Neural-network predictions for materials that may not exist (not first-principles results).

## a-SiO₂–NiCu interface
ML-r2SCAN meta-GGA results
remark: a learned potential made the glass
unrelaxed work of separation: 0.52 J/m²

## BaSnSi3O9 (P-6c2), Rb on Ba's site
ML-r²SCAN with HSE06 band edges results
remark: further charges may be stable
transition level above valence band (0/-1): 1.36 eV